Source of all values: a machine-learned model estimating the named method's output, not calculations or measurements. Some random noise has been added.

System: Sn on a host lattice site sitting between the Hf₅Si₃ film and the Ge (111) surface (remark: an idealized interface); functional: ML-estimated DFT (r2SCAN); interface segregation energy: -0.2 eV.
The table lists the ML-estimated DFT (r2SCAN) segregation energy (best interface site versus semiconductor bulk, negative values favour pile-up) for Sc at an interstitial site sitting between the FeGe film and the Ge (001) surface (remark: an idealized interface) as about -2.8 eV.
As for substitutional Be sitting between the a-TiZrO₄ film and the Ge (001) surface (remark: an idealized interface; a learned potential made the glass), the interface segregation energy with ML-estimated DFT (r2SCAN) comes out at -2.1 eV.
The interface segregation energy (lowest-energy interface site minus semiconductor bulk site) for Mn at an interstitial site at the buried interface of LaNi₃-covered Si (111) (remark: an idealized interface), according to ML-estimated DFT (r2SCAN), is -2.1 eV.
ML-estimated DFT (r2SCAN) puts the solute segregation energy (energy with the dopant at its preferred interface site less that with it in the semiconductor) for the N interstitial at the buried interface of TiAl-covered Si (001) (remark: an idealized interface) at -2.15 eV.
Evaluating the segregation energy (negative when the best interface site is more stable than a site inside the semiconductor) for Se on a host lattice site at the a-CaO/Si (001) interface (remark: an idealized interface; a learned potential made the glass) with ML-estimated DFT (r2SCAN) gives -1.1 eV.
